Surrogate-model predictions

{"formula": "Pnma SrCaSi(001) on P-3m1 ZrS2(0001)", "xc": "ML-estimated r2SCAN+rVV10", "ideal work of separation (W_sep) [J/m^2]": 1.18}
{"formula": "cubic Fe(110)/orthorhombic Ca2SiO4(100) stack", "xc": "ML-estimated r2SCAN+rVV10", "remark": "this method failed a lab check: work of separation", "ideal work of separation (W_sep) [J/m^2]": 0.68}
{"formula": "M-GdNbO4(010)/trigonal HfS2(0001) stack", "xc": "ML-estimated r2SCAN+rVV10", "ideal work of separation (W_sep) [J/m^2]": 0.22}
{"formula": "Pm-3m BaMoO3(111) on P63/mmc Co(0001)", "xc": "ML-estimated r2SCAN+rVV10", "ideal work of separation (W_sep) [J/m^2]": 3.15}
{"formula": "rhombohedral NaRhO2(10-14)/cubic MgSe2(110) stack", "xc": "ML-estimated r2SCAN+rVV10", "ideal work of separation (W_sep) [J/m^2]": 1.12}
{"formula": "body-centered cubic Nb(111)/trigonal BaMg2As2(0001) stack", "xc": "ML-estimated r2SCAN+rVV10", "remark": "this method failed a lab check: work of separation", "ideal work of separation (W_sep) [J/m^2]": 2.52}
{"formula": "γ-Ni(110)/SiO2(110) (I-42d) stack", "xc": "ML-estimated r2SCAN+rVV10", "remark": "this method failed a lab check: work of separation", "ideal work of separation (W_sep) [J/m^2]": 2.01}
{"formula": "tetragonal Li2CN2(101)/rhombohedral Fe2O3(10-11) stack", "xc": "ML-estimated r2SCAN+rVV10", "ideal work of separation (W_sep) [J/m^2]": 1.11}